Machine-learning estimates, not calculations

Task: estimate the surrogate r²SCAN+rVV10 result for Pm-3m BaNbO3(100) on F-43m ZnSe(110) (remark: this method failed a lab check: work of separation).
Answer: work of separation 0.79 J/m2

Q: What does surrogate r²SCAN+rVV10 give for P6/mmm NbAu₂(112̄0) deposited on Fm3̄m ZrB₁₂(100)?
A: The work of separation is 3.61 J/m2.